ML-r2SCAN predicts that C6H10N8O5 (space group P21/c) has an elastic shear modulus of 7.0 GPa.
ML-r2SCAN predicts that LiSc2Ge (space group Fm-3m) has an elastic shear modulus of 42.4 GPa.
ML-r2SCAN predicts that Fe3 Mo4 Si5 (space group Amm2) has an elastic shear modulus of 121 GPa.
ML-r²SCAN+rVV10 gives As3 Bi8 Rh6 Zn3 (space group P1) an elastic shear modulus of 37.7 GPa.
ML-r2SCAN gives Ca5 Co6 Rh1 (space group Cmmm) an elastic shear modulus of 28.3 GPa.
ML-r²SCAN+U gives Ba2 Cr1 Nb1 O6 (space group P63/mmc) an elastic shear modulus of 92 GPa.
ML-r2SCAN gives Ac2 Ga1 N3 (space group Pnma) an elastic shear modulus of 60 GPa.
ML-r2SCAN gives C16 Nb9 Sc3 (space group P-62m) an elastic shear modulus of 153 GPa.